Q: What does ML-r2SCAN, quasi-harmonic to first order give for rhombohedral La12O15N2 (No. 155)?
A: The direction-averaged linear expansion coefficient αL(300 K) computed with the r2SCAN functional is 8.6 ppm/K.

Q: What does ML-r2SCAN, quasi-harmonic to first order give for monoclinic Y3W2SbO12 (No. 3)?
A: The direction-averaged linear expansion coefficient αL(300 K) computed with the r2SCAN functional is 7.4 ppm/K.

Task: estimate the ML-r2SCAN result for hexagonal BaGaGe (barium gallium germanide) (No. 187).
Answer: average linear thermal expansion coefficient at room temperature 16.7 ppm/K

Q: What does ML-r2SCAN give for tetragonal BaSiP2 (No. 122)?
A: The average linear thermal expansion coefficient at room temperature is 11.2 ppm/K.

Task: estimate the ML-r2SCAN result for triclinic ZnCd2Ga6Hg2Te3Se11 (No. 2).
Answer: average linear thermal expansion coefficient at room temperature 8.1 ppm/K

Task: estimate the ML-r2SCAN, quasi-harmonic to first order result for rhombohedral Ti30ZnBi7C22 (titanium zinc bismuth carbide) (No. 166).
Answer: direction-averaged linear expansion coefficient αL(300 K) computed with the r2SCAN functional 7.5 ppm/K

Task: estimate the ML-r2SCAN result for tetragonal Pd2PtSb (palladium platinum antimonide) (No. 123).
Answer: average linear thermal expansion coefficient at room temperature 16.1 ppm/K

Q: What does ML-r2SCAN, quasi-harmonic to first order give for hexagonal Li-Ba-Ni compound LiBa4Ni (No. 174)?
A: The direction-averaged linear expansion coefficient αL(300 K) computed with the r2SCAN functional is 21.1 ppm/K.